Predictions of a model fitted to DFT for real and hypothetical materials (not calculations):

Crystal  Symmetry  Functional  α_e
Ca6HoSc(BO3)6  No. 148  ML-r2SCAN  9.3
PrBrO2F2  Pca21  ML-r2SCAN  6.7
LiGaBr3  P21/m  ML-r2SCAN+rVV10 and r2SCAN  4.0
Sr2LaTaO6  No. 148  ML-r2SCAN  3.06
AgAlSn3O8  No. 2  ML-r2SCAN  1.48
K4Mg3O5  No. 15  ML-r2SCAN  3.00
SiTeSe  No. 14  ML-r2SCAN+rVV10 and r2SCAN  0.49
BiTeCl  No. 62  ML-r2SCAN+rVV10 and r2SCAN  1.33
Sr2TeP2PdAuO13  No. 12  ML-r2SCAN  7.0
Mg5NiPt2O10  No. 15  ML-r2SCAN  2.47
AgBSeS  No. 9  ML-r2SCAN  0.42
KPaTiO5  No. 4  ML-r2SCAN  10.1
NaBiCl4  P2/c  ML-r2SCAN+rVV10 and r2SCAN  4.5
Ti3Sn7O20  Cmmm  ML-r2SCAN  3.15
SrNa2TiS4  No. 23  ML-r2SCAN  4.0
Ca9HfU3ZnN14  I-42d  ML-r2SCAN  4.9